triclinic DyWO₄Br (P1̄); ML-DFT (r2SCAN); bulk modulus 57 GPa
hexagonal molybdenum ditelluride (0001) with a hexagonal MgMoN₂ (101̄2) overlayer; ML-r2SCAN+rVV10 (remark: this method failed a lab check); work of separation 0.59 J/m²
monoclinic ScNb₂S₆ (Pm); ML-r2SCAN+rVV10; predicted band gap 0.00 eV
I41md NbP(103) on Cmcm CrB(010); ML-r2SCAN+rVV10 (remark: this method failed a lab check); work of separation 4.02 J/m²